Learned estimates of DFT results for possibly hypothetical materials

Sc3Fe4Ge4 [Immm]; ML-r²SCAN; bulk resistivity at room temperature 97 μΩ-cm
Sm2Ni16Ir3Rh [P4/mmm]; ML-r²SCAN; bulk resistivity at room temperature 29.1 μΩ-cm
Cu₃Si [Pm3̄m, #221]; ML-r²SCAN; bulk resistivity at room temperature 5.1 μΩ-cm
MgZrP₂ [R3̄m, #166]; ML-r²SCAN; bulk resistivity at room temperature 39.5 μΩ-cm
Ca₂ThCuSi₄Ni₉ [P1, #1]; ML-GGA-PBEsol; bulk resistivity at room temperature 37.5 μΩ-cm
ZrTi₂Ag₉PtAu₅ [I4₁md, #109]; ML-r²SCAN; bulk resistivity at room temperature 29.8 μΩ-cm
ZrTa₅C₂ [Pm, #6]; ML-r²SCAN; bulk resistivity at room temperature 34.8 μΩ-cm
D03 LaMg₃; ML-r²SCAN; bulk resistivity at room temperature 18.7 μΩ-cm
Ce₄C₃N [P3₁12, #151]; ML-GGA-PBEsol; bulk resistivity at room temperature 134 μΩ-cm
SrCoSi [P4/nmm]; ML-r²SCAN; bulk resistivity at room temperature 19.1 μΩ-cm
Zr4PuN5 [I4/mmm]; ML-r²SCAN; bulk resistivity at room temperature 34.8 μΩ-cm
PrCoGe2 [Cmcm]; ML-r²SCAN; bulk resistivity at room temperature 32.8 μΩ-cm